Neural-network predictions (not first-principles results).

ML-r2SCAN meta-GGA run on monoclinic Ni4 P4 Si1 Zr2 (Pm, #6) finished: bare plasma frequency ωpl = 1.84 eV
ML-r2SCAN meta-GGA run on Cr5CoP4Pd (P3m1) finished: bare plasma frequency ωpl = 1.68 eV
ML-r2SCAN meta-GGA run on tetragonal Cu1 Ir3 Si2 (P4̄m2, #115), (2 1 0) facet finished: E_vac − EF = 5.00 eV
ML-r2SCAN with HSE06 band edges run on Zn2TeSiAs4 (I-4), Sb on Te's site (remark: further charges may be stable) finished: (+/0) level relative to the valence band maximum = 0.01 eV
ML-r2SCAN meta-GGA run on Ti/InP(100) interface finished: areal energy density of the interface = -1.69 J/m^2
ML-r2SCAN meta-GGA run on ScSn₂/Cd₂SeTe(110) interface finished: areal energy density of the interface = -0.29 J/m^2
ML-r2SCAN meta-GGA run on orthorhombic Ru1 Si3 Zn3 (Pnma, #62) finished: formation energy per atom = -0.15 eV/atom
ML-RPBE run on tetragonal Mg1 Rh4 Y5 (P4/mmm, #123), (2 1 1) facet finished: nitrogen adsorption energy calculated with the RPBE functional = -1.39 eV
ML-r2SCANh run on monoclinic cadmium aluminum selenide (Pm, #6) finished: formation energy per atom = -0.95 eV/atom
ML-r2SCAN+rVV10 with HSE06 band edges run on orthorhombic As₂O₅(100) deposited on tetragonal AgYTe₂(100), fit 2 finished: valence band discontinuity ΔEv (positive if higher in the film) = -3.56 eV
ML-r2SCAN+rVV10 run on rhombohedral N1 Te2 V2 (R3̄m, #166) finished: estimated band gap = 0.00 eV
ML-HSE06 hybrid DFT run on orthorhombic lithium manganese arsenate (Pnma, #62) finished: estimated band gap = 3.64 eV